Crystal, Theory, Remark, Barrier height for electrons going from AgNbO3 to LaSc0.5In0.5O3 [eV]
AgNbO3/LaSc0.5In0.5O3 on SrTiO3(001), an ML model of a dielectric-dependent hybrid + spin-orbit coupling, this method failed a lab check, 3.48